Machine-learning estimates, not calculations

Formula; Method; Remark; Work of separation W_sep [J/m²]
Im-3m Nb(100)/Pbam Ca2SnO4(010); estimated r2SCAN+rVV10; this method failed a lab check: work of separation; 3.51